KRb₂Ba₃In₁₀F₂₄ (P1̄, #2); ML-r2SCAN meta-GGA; predicted band gap 0.60 eV
Ca₂CrHfO₆ (C2/c, #15); ML-HSE06 hybrid DFT; predicted band gap 2.33 eV
C₆H₁₄Au₂Te (P1̄, #2); ML-r2SCAN+rVV10; hole mass 1.72 m_e
amorphous silicon aluminum strontium oxynitride (Si₀.₆₁Al₀.₃₃Sr₀.₀₆O₁.₀₈N₀.₄₆₃); ML-r2SCAN meta-GGA (remark: a learned potential made the glass); predicted gap with tail states 3.61 eV